# Machine-learning estimates for materials that may not exist (not calculations)

According to ML-r2SCAN+rVV10, YRhGaSb3 (space group Pmma) has a predicted band gap E$_g$ of 0.00 eV. At the ML-r2SCAN level, BaCaAg2Si2 (space group P-3m1) shows a predicted band gap E$_g$ of 0.00 eV. At the ML-r2SCAN with hybrid band edges level, a film of La$_{0.9}$Zn$_{0.1}$O$_{1.45}$ on 4H-SiC (remark: a learned potential made the glass; this method failed a lab check) shows an electron tunneling barrier of 0.03 eV. According to ML-r2SCAN+rVV10 with HSE06 band edges, the Re (0001)/M′-fergusonite-structured YTaO$_4$ (010) interface has an n-SBH of 1.17 eV. According to ML-HSE06, Bi2Te3 (space group C2/m) has a high-frequency dielectric constant of 22.1. At the ML-r2SCAN with HSE06 band edges level, H at an interstitial site ($\mathrm{H_{i}}$) in Zn$_3$TeS$_2$ (space group Cc) (in the growth environment that most promotes this defect) (remark: further charges may be stable) shows a formation energy with the Fermi level at midgap of 2.06 eV. According to ML-r2SCAN, ScTi3P4 (space group P2/c) has an ω$_p$ of 3.78 eV. At the ML-r2SCAN level, a (221) slab of Ga$_3$Y (space group Pm$\bar{3}$m) shows a workfunction of 3.82 eV. At the ML-HSE06 level, H$_4$S$_6$P$_4$ (space group P$\bar{1}$) shows a predicted band gap E$_g$ of 3.49 eV. At the ML model of a dielectric-dependent hybrid+SOC level, the interface of β-Al$_{0.75}$In$_{0.5}$Ga$_{0.75}$O$_3$ with β-AlGaO$_3$, strained to β-Ga$_2$O$_3$ (010) (remark: this method failed a lab check) shows a valence band lineup (first layer measured from the second layer) of 0.05 eV. At the ML-r2SCAN level, the (11-20) surface of MgTiS3 (space group R3c) (from the bulk band edges) shows an ionization energy of 6.44 eV. At the ML-r2SCAN+rVV10 with HSE06 band edges level, Al3Sc(111) on TiO2(101) (anatase structure) shows an n-SBH of 0.04 eV.